Estimates for ideal, clean interfaces

hexagonal Zr3Al3C5(0001)/hexagonal La(0001) by surrogate r2SCAN+rVV10 => ideal work of separation 2.2 J/m2
orthorhombic BaTiO3(100)/orthorhombic PdSe2(001) by surrogate r2SCAN+rVV10 => ideal work of separation 0.6 J/m2
tetragonal Hf2Si(001)/cubic TiW(100) [bcc (100)] by surrogate r2SCAN+rVV10 => ideal work of separation 4.7 J/m2
hexagonal Ru(10-11)/monoclinic LaVO4(010) by surrogate r2SCAN+rVV10 (remark: this method failed a lab check: work of separation) => ideal work of separation 1.2 J/m2
cubic Nb3Sn(110)/rhombohedral LaAlO3(10-14) by surrogate r2SCAN+rVV10 (remark: this method failed a lab check: work of separation) => ideal work of separation 2.1 J/m2
β-Mn-type Mo3Al2C(110)/monoclinic MgV2O6(001) by surrogate r2SCAN+rVV10 (remark: this method failed a lab check: work of separation) => ideal work of separation 2 J/m2
tetragonal AgInS2(110)/tetragonal InGaP2(112) [zincblende (110)] by surrogate r2SCAN+rVV10 => ideal work of separation 1.4 J/m2
hexagonal LiO(10-12)/orthorhombic GaO2H(100) by surrogate r2SCAN+rVV10 => ideal work of separation 1.7 J/m2